Estimated by a model fitted to DFT

| crystal | system | theory | remark | (2+/1+) charge transition level above the VBM [eV] |
|---|---|---|---|---|
| 4H-silicon carbide | pair made of substitutional Cl on the Si site and interstitial F | ML-HSE06 | shallow levels aren't counted | 1.51 |